Estimates, from a fitted model

Fe2.925Ca0.0729Ba0.0081Mg0.069Al1.9Si3O12 — ML-estimated elastic stiffness constant C11: 320 GPa